compound & space group & functional & minimum principal-axis bare plasma energy ħω_p,min [eV] \\
\hline
AuCoPdTi & Pmmm & ML-r²SCAN & 2.30 \\
Ga$_{6}$AgLa & P4/mmm & ML-r²SCAN & 3.18 \\